Surrogate-model predictions

1. Cu3Au-type PaIr3(110)/orthorhombic PtO2(100): ML-predicted r²SCAN+rVV10 (remark: this method failed a lab check: work of separation) work per unit area to separate the interface into two free surfaces 4.55 J/m^2
2. Al(001) bonded to Ti-terminated tetragonal perovskite-structured PbTiO3(100): ML-predicted r²SCAN+rVV10 (remark: this method failed a lab check: a work of adhesion's change between two substrates) reversible work per unit area to separate the interface into two free surfaces 1.26 J/m^2
3. fcc Pb(100)/orthorhombic Na2S5(011): ML-predicted r²SCAN+rVV10 (remark: this method failed a lab check: work of separation) work per unit area to separate the interface into two free surfaces 0.35 J/m^2
4. tetragonal Nb5Te4(110)/orthorhombic Nb5B6(010): ML-predicted r²SCAN+rVV10 work per unit area to separate the interface into two free surfaces 2.29 J/m^2
5. tetragonal TiGa3(001)/orthorhombic Ru2Si(010): ML-predicted r²SCAN+rVV10 work per unit area to separate the interface into two free surfaces 4.18 J/m^2
6. Ce(111) bonded to tugarinovite-structured MoO2(100): ML-predicted r²SCAN+rVV10 (remark: this method has passed no lab check, and failed one on pairs that react) reversible work per unit area to separate the interface into two free surfaces 2.93 J/m^2
7. Pm-3m LaZn(100) on F-43m ZnS(110): ML-predicted r²SCAN+rVV10 (remark: this method failed a lab check: work of separation) work per unit area to separate the interface into two free surfaces 1.65 J/m^2
8. cubic LuS(100)/zinc-blende ZnTe(100): ML-predicted r²SCAN+rVV10 (remark: this method failed a lab check: work of separation) work per unit area to separate the interface into two free surfaces 0.78 J/m^2
9. NiAl(110) on Hf-ended HfB2(0001) (aluminium diboride structure): ML-predicted r²SCAN+rVV10 (remark: this method has passed no lab check, and failed one on pairs that react) reversible work per unit area to separate the interface into two free surfaces 4.19 J/m^2
10. pyrite-type CuS2(110)/hexagonal PtSb(10-10): ML-predicted r²SCAN+rVV10 work per unit area to separate the interface into two free surfaces 0.73 J/m^2
11. cubic Ag2O(100)/orthorhombic KO(110): ML-predicted r²SCAN+rVV10 work per unit area to separate the interface into two free surfaces 1.16 J/m^2
12. Pm-3m SrTl(111) on Pm-3m Pd3Sn(111): ML-predicted r²SCAN+rVV10 work per unit area to separate the interface into two free surfaces 2.23 J/m^2
13. tetragonal Sr2ZnN2(001)/cubic ZnS(100): ML-predicted r²SCAN+rVV10 work per unit area to separate the interface into two free surfaces 1.45 J/m^2
14. hexagonal HfB2(11-20)/tetragonal YSi2(001): ML-predicted r²SCAN+rVV10 work per unit area to separate the interface into two free surfaces 2.89 J/m^2
15. fcc Ac(100)/cubic LaMg2(100): ML-predicted r²SCAN+rVV10 work per unit area to separate the interface into two free surfaces 1.51 J/m^2
16. Fm-3m MgO(100) on R-3m RbLaS2(10-14): ML-predicted r²SCAN+rVV10 work per unit area to separate the interface into two free surfaces 0.51 J/m^2